Surrogate-model predictions

* cubic NbN(100) on cubic LiGa(111): surrogate r2SCAN+rVV10 ideal work of separation 1.3 J/m^2
* hexagonal CdS(11-20) on hexagonal CdSe(11-20): surrogate r2SCAN+rVV10 ideal work of separation 0.9 J/m^2
* Pm-3m LiTl(100) on Pca21 CoAsS(010): surrogate r2SCAN+rVV10 (remark: this method failed a lab check: work of separation) ideal work of separation 1.4 J/m^2
* rhombohedral HgIn(01-12) on monoclinic Ni5Ge3(100): surrogate r2SCAN+rVV10 ideal work of separation 2.3 J/m^2
* Fm-3m YH2(111) on P63/mmc Co(10-10): surrogate r2SCAN+rVV10 ideal work of separation 2.5 J/m^2
* tetragonal CoSn2(110) on cubic ScRh3(100): surrogate r2SCAN+rVV10 ideal work of separation 3.4 J/m^2
* cubic SrMg(110) on tetragonal NbIr(110): surrogate r2SCAN+rVV10 ideal work of separation 2.4 J/m^2
* Fm-3m CaF2(111) on Fm-3m LiBr(110): surrogate r2SCAN+rVV10 ideal work of separation 0.3 J/m^2
* cubic PbF2(110) on orthorhombic SrZrO3(001): surrogate r2SCAN+rVV10 ideal work of separation 1.4 J/m^2
* tetragonal Y2BiO2(103) on hexagonal Pt2B(0001): surrogate r2SCAN+rVV10 ideal work of separation 2.1 J/m^2
* P6/mmm AlB2(10-12) on Fmmm Rb2P3(111): surrogate r2SCAN+rVV10 (remark: this method failed a lab check: work of separation) ideal work of separation 0.8 J/m^2
* hexagonal TiB2(0001) on cubic ZnSe(110): surrogate r2SCAN+rVV10 (remark: this method failed a lab check: work of separation) ideal work of separation 2.8 J/m^2
* cubic VIr3(111) on tetragonal Nb3Si2(110): surrogate r2SCAN+rVV10 ideal work of separation 5.2 J/m^2
* Ag(111) bonded to rhombohedral oxyfluoride-structured YOF(0001): surrogate r2SCAN+rVV10 (remark: this method failed a lab check: a work of adhesion's change between two substrates) ideal work of separation 0.5 J/m^2
* orthorhombic RbO(011) on rhombohedral KDyS2(10-11): surrogate r2SCAN+rVV10 ideal work of separation 0.5 J/m^2
* orthorhombic W2C(101) on orthorhombic DyCl3(010): surrogate r2SCAN+rVV10 (remark: this method failed a lab check: work of separation) ideal work of separation 1.1 J/m^2
* tetragonal Pd4Se(001) on orthorhombic Sr2Sn(100): surrogate r2SCAN+rVV10 (remark: this method failed a lab check: work of separation) ideal work of separation 2.8 J/m^2
* hexagonal MgB2(0001) on tetragonal Hf3Ge2(111): surrogate r2SCAN+rVV10 ideal work of separation 4.7 J/m^2
* tetragonal MoSi2(001) on tetragonal BaS3(001): surrogate r2SCAN+rVV10 (remark: this method failed a lab check: work of separation) ideal work of separation 1.3 J/m^2
* tetragonal Ti4O5(001) on W(100) [Im-3m]: surrogate r2SCAN+rVV10 ideal work of separation 3.8 J/m^2
* Li(110) on TiSi2(010) (C54 structure): surrogate r2SCAN+rVV10 (remark: this method has passed no lab check, and failed one on pairs that react) ideal work of separation 1.8 J/m^2
* tetragonal NbGa3(112) on cubic YIr2(110): surrogate r2SCAN+rVV10 ideal work of separation 3.6 J/m^2
* hexagonal LaZn5(10-10) on orthorhombic Co2Si(101): surrogate r2SCAN+rVV10 ideal work of separation 3.2 J/m^2
* cubic Cr(100) on cubic LaCd(111): surrogate r2SCAN+rVV10 ideal work of separation 2 J/m^2
* rhombohedral Al4C3(0001) on tetragonal Ca4P2O(001): surrogate r2SCAN+rVV10 ideal work of separation 0.8 J/m^2
* cubic ZrN(100) on monoclinic ZnV2O6(201): surrogate r2SCAN+rVV10 (remark: this method failed a lab check: work of separation) ideal work of separation 2.3 J/m^2
* P4/mmm PdHg(101) on P4132 Ta3Al2C(100): surrogate r2SCAN+rVV10 ideal work of separation 3 J/m^2
* cubic InAs(100) on cubic ZnRh2O4(100): surrogate r2SCAN+rVV10 ideal work of separation 2.5 J/m^2
* cubic Ir3Ge7(110) on rhombohedral Sr2NI(10-14): surrogate r2SCAN+rVV10 (remark: this method failed a lab check: work of separation) ideal work of separation 1 J/m^2
* I4/mmm MoSi2(110) on P-3m1 MgI2(0001): surrogate r2SCAN+rVV10 (remark: this method failed a lab check: work of separation) ideal work of separation 0.4 J/m^2
* R-3m B6P(10-11) on Pa-3 PtAs2(110): surrogate r2SCAN+rVV10 ideal work of separation 3.7 J/m^2
* Al(001) bonded to CrB-structured VB(111): surrogate r2SCAN+rVV10 (remark: this method has passed no lab check, and failed one on pairs that react) ideal work of separation 3.4 J/m^2